To the reader: each result here is what a machine-learned model estimates the named functional would give, not a calculation or measurement. Some random noise has been added.

With exchange and correlation described by ML-estimated HSE, the binding energy E_b (> 0 is attractive) for neutral defects for interstitial Mn next to interstitial Ta in anatase TiO2 (I41/amd) is about 0.0 eV.
Method: ML-estimated HSE; property: E_bind (neutral pair from neutral constituents, positive means attraction); structure: As on the Se site next to F on the Se site in 2H-tungsten diselenide; value: about 1.3 eV.
The short answer is that the ML-estimated HSE binding energy (positive if they attract) (between neutral defects) for Bi on Zr's site next to interstitial Pt in ZrSiO4 (I41/amd) is 2.1 eV.
In this work, the pairing energy (neutral pair from neutral constituents, isolated defects minus complex) for the H-H pair (H_i–H_i) in sinoite (disilicon dinitride oxide) at the ML-estimated HSE level is about 2.7 eV.
The ML-estimated HSE result for the pair binding energy for neutral defects (isolated defects minus complex) of interstitial Ni next to interstitial S in BN (F-43m) is 5.23 eV.
This section concerns the Bi_O-P_O complex in anatase TiO2, whose pairing energy for neutral pair from neutral constituents (energy cost of separating the pair) in ML-estimated HSE is about 1.6 eV.
The ML-estimated HSE result for the binding energy Eb for neutral pair from neutral constituents (positive means attraction) of the (Ag_Ga–Fe_In) defect complex in CuAu-I ordered InGaAs₂ (atomically ordered alloy) is 0.27 eV.
With exchange and correlation described by ML-estimated HSE, the pair binding energy (neutral defects, energy released on pairing) for silicon on the gallium site complexed with selenium on the antimony site in gallium antimonide-I is 0.2 eV.
With ML-estimated HSE, the binding energy E$_b$ for neutral pair from neutral constituents (energy released on pairing) for Ti substituting for Zr next to Bi substituting for O in monoclinic zirconium dioxide is about 1.0 eV.
ML-estimated HSE | a nearest-neighbor Sr_B–Sb_N pair in h-BN (P63/mmc) | pair binding energy (energy released on pairing) for neutral defects | 3.86 eV
Going by ML-estimated HSE, the binding energy E$_b$ (> 0 is attractive) for neutral pair from neutral constituents for a defect pair of a substitutional platinum atom and the vacancy in diamond (C) should be about 9.6 eV.
If you need the binding energy (positive if they attract) (between neutral defects) for a S interstitial next to a Sr-for-Al substitution in wurtzite aluminium nitride (P6_3mc), ML-estimated HSE gives about 0.94 eV.
Question: For the B_Cd–Br_Te complex in zinc blende CdTe, what is the association energy (isolated defects minus complex) for neutral defects in ML-estimated HSE? Answer: about 0.2 eV.
In this work, the binding energy (energy cost of separating the pair) for neutral defects for a Na_{Ga}-Sn_{Ga} pair in zinc-blende gallium arsenide at the ML-estimated HSE level is about 1.7 eV.
For interstitial B next to interstitial Co in C (Fd-3m), we find the ML-estimated HSE pair binding energy for neutral defects (positive means attraction) to be 4.30 eV.
In the case of the copper–oxygen complex (Cu_i–O_i) in zinc-blende boron nitride, the complex binding energy for neutral pair from neutral constituents (> 0 is attractive) from ML-estimated HSE is about 3.11 eV.
In ML-estimated HSE, the binding energy (positive if they attract) (between neutral defects) associated with a Li$_{i}$-Au$_{Hf}$ pair in m-HfO$_2$ is about 5.0 eV.
For the Ba_Mg–H_O center in B1 MgO, ML-estimated HSE gives the complex binding energy (neutral defects, positive means attraction) as 1.0 eV.
